ML-r²SCAN+rVV10 gives W3Se3SO2 (C2/c) a magnetization M of 0.000 μB per atom.
ML-r²SCAN+rVV10 predicts that LaSb3Te6 (R-3m) (at 300 K) has a volumetric heat capacity at constant volume of 1.17 MJ/(m³ K).
ML-r²SCAN predicts that LaV₂Ga₂₀ (Fd3̄m) has a reflectance at 450 nm of 67.3 %.
ML-r²SCAN + SOC gives C₆H₉O₉As₃ (P1̄) a linear spin-splitting coefficient of the conduction band of 0.0000 eV Å.